Values estimated by a neural network

crystal	theory	remark	result
a-Si25.4Al12O50.1N12.5	ML-r²SCAN	a learned potential made the glass	estimated gap with tail states 3.90 eV
amorphous germanium-tellurium-sulfur (25 at.% Ge, 11 at.% Te and 64 at.% S)	ML-r²SCAN+D3	a learned potential made the glass	estimated gap without tail states 2.00 eV
amorphous silicon-antimony-tellurium-selenium (7 at.% Si, 26 at.% Sb, 23 at.% Te and 44 at.% Se)	ML-r²SCAN+D3	a learned potential made the glass	estimated gap without tail states 1.35 eV
a-Sc23.9Si15.3O49.9N11	ML-HSE06	a learned potential made the glass	estimated gap with tail states 4.40 eV
a-Ta-Si-Y-O (cation ratio Ta:Si:Y = 55:35:10)	ML-HSE06	a learned potential made the glass	estimated gap with tail states 4.92 eV
a-Si35.7Sr2.7O37N24.7	ML-HSE06	a learned potential made the glass	estimated gap with tail states 4.35 eV
amorphous silicon-antimony-sulfur (9 at.% Si, 39 at.% Sb and 52 at.% S)	ML-r²SCAN+D3	a learned potential made the glass	estimated gap without tail states 1.68 eV
a-Si-Al-Ta-O (cation ratio Si:Al:Ta = 46:43:11)	ML-HSE06	a learned potential made the glass	estimated gap with tail states 5.23 eV
amorphous Si13Ge8Sb10Te37S32	ML-HSE06	a learned potential made the glass	estimated gap without tail states 1.87 eV
a-Ge29.1Sr11.3O39.9N19.7	ML-r²SCAN	a learned potential made the glass	estimated gap with tail states 2.73 eV
amorphous Si56Al44 oxide	ML-HSE06	a learned potential made the glass	estimated gap with tail states 5.78 eV
a-Sc-Ta-Ga-O (cation ratio Sc:Ta:Ga = 40:31:29)	ML-r²SCAN	a learned potential made the glass	estimated gap with tail states 3.85 eV
a-Ga32.6Al8.7O52.3N6.5	ML-HSE06	a learned potential made the glass	estimated gap with tail states 3.73 eV
a-Si-Mg-O (cation ratio Si:Mg = 64:36)	ML-HSE06	a learned potential made the glass	estimated gap with tail states 5.49 eV
amorphous silicon-selenium (12 at.% Si and 88 at.% Se)	ML-HSE06	a learned potential made the glass	estimated gap without tail states 2.39 eV
amorphous aluminum-germanium-arsenic-tellurium (11 at.% Al, 20 at.% Ge, 24 at.% As and 45 at.% Te)	ML-r²SCAN+D3	a learned potential made the glass	estimated gap without tail states 1.15 eV